Estimated by a model fitted to DFT

cubic LaMg(110)/cubic LaRu2(100) stack by ML-estimated r2SCAN+rVV10 → W_sep 2.66 J/m²
Pnma Sb2Se3(101) on Pnma CsPbBr3(010) by ML-estimated r2SCAN+rVV10 → W_sep 0.24 J/m²
α-Ti3SiC2(0001)/tetragonal Hf2Ge(101) stack by ML-estimated r2SCAN+rVV10 → W_sep 3.62 J/m²
B2 TbMg(110)/tetragonal Ba4Sb2O(101) stack by ML-estimated r2SCAN+rVV10 (remark: this method failed a lab check: work of separation) → W_sep 0.87 J/m²
hexagonal TiSe(10-10)/orthorhombic AuSn4(010) stack by ML-estimated r2SCAN+rVV10 → W_sep 0.85 J/m²
hexagonal LaCu2(10-11)/rhombohedral NiS(11-20) stack by ML-estimated r2SCAN+rVV10 → W_sep 2.65 J/m²
CsCl-type TmTl(111)/α-W(111) stack by ML-estimated r2SCAN+rVV10 → W_sep 3.14 J/m²
cubic YMg(100)/C49 ZrSi2(001) stack by ML-estimated r2SCAN+rVV10 → W_sep 2.59 J/m²
hexagonal Hf(10-10)/orthorhombic NiGe(001) stack by ML-estimated r2SCAN+rVV10 → W_sep 3.77 J/m²
hexagonal WB2(0001)/cubic HfB12(100) stack by ML-estimated r2SCAN+rVV10 → W_sep 5.82 J/m²
hexagonal Ti3Se4(10-10)/half-Heusler NbFeSb(110) stack by ML-estimated r2SCAN+rVV10 (remark: this method failed a lab check: work of separation) → W_sep 1.55 J/m²
tetragonal CuAl2(101)/perovskite LaRhO3(001) stack by ML-estimated r2SCAN+rVV10 (remark: this method failed a lab check: work of separation) → W_sep 3.25 J/m²
orthorhombic BaPd(010)/tetragonal Ni3P(110) stack by ML-estimated r2SCAN+rVV10 → W_sep 1.59 J/m²
orthorhombic NbB(111)/cubic C(111) stack by ML-estimated r2SCAN+rVV10 (remark: this method failed a lab check: work of separation) → W_sep 5.68 J/m²
fcc Au(100)/β′-NbRu(101) stack by ML-estimated r2SCAN+rVV10 → W_sep 3.57 J/m²
C40 NbGe2(0001)/hexagonal Mg(0001) stack by ML-estimated r2SCAN+rVV10 → W_sep 1.92 J/m²
fcc Pt(110)/hexagonal Co(0001) stack by ML-estimated r2SCAN+rVV10 → W_sep 4.26 J/m²
hexagonal NiSb(10-11)/orthorhombic Sr2In2O5(100) stack by ML-estimated r2SCAN+rVV10 (remark: this method failed a lab check: work of separation) → W_sep 1.99 J/m²
P-3m1 PdTe2(0001) on P4/mmm TaRu(110) by ML-estimated r2SCAN+rVV10 → W_sep 2.48 J/m²
orthorhombic SrSnO3(010)/rock-salt LiF(100) stack by ML-estimated r2SCAN+rVV10 → W_sep 1.11 J/m²
tetragonal AgYTe2(100)/trigonal CaMg2N2(0001) stack by ML-estimated r2SCAN+rVV10 → W_sep 0.38 J/m²
orthorhombic Ti9Se2(010)/α2-Ti3Al(0001) stack by ML-estimated r2SCAN+rVV10 → W_sep 3.09 J/m²
tetragonal Nb4O5(100)/L12 NbIr3(110) stack by ML-estimated r2SCAN+rVV10 → W_sep 4.66 J/m²
monoclinic Ga2S3(010)/cubic ZrO2(111) stack by ML-estimated r2SCAN+rVV10 → W_sep 0.52 J/m²
TeO2(101)/Pd(001) interface by ML-estimated r2SCAN+rVV10 (remark: this method failed a lab check: a work of adhesion's change between two substrates) → W_sep 1.11 J/m²
R-3m Pt2Te3(0001) on R3m InSe(0001) by ML-estimated r2SCAN+rVV10 (remark: this method failed a lab check: work of separation) → W_sep 0.3 J/m²
P63/mmc Be(10-10) on Pmc21 ScAlN2(100) [wurtzite (11-20)] by ML-estimated r2SCAN+rVV10 (remark: this method failed a lab check: work of separation) → W_sep 2.03 J/m²
wurtz-stannite AgCd2GaS4(010)/tetragonal TlInSe2(100) stack by ML-estimated r2SCAN+rVV10 → W_sep 0.36 J/m²
La-terminated La2SiO5(010)/Mg(0001) interface by ML-estimated r2SCAN+rVV10 (remark: this method failed a lab check: a work of adhesion's change between two substrates) → W_sep 0.85 J/m²
tetragonal Mo3B2(201)/tetragonal NbAs(101) stack by ML-estimated r2SCAN+rVV10 → W_sep 3.59 J/m²
P63/mmc Tm(10-10) on C2/c Pd5B2(201) by ML-estimated r2SCAN+rVV10 → W_sep 3.81 J/m²
tetragonal TiGa3(101)/cubic GaSb(110) stack by ML-estimated r2SCAN+rVV10 (remark: this method failed a lab check: work of separation) → W_sep 1.5 J/m²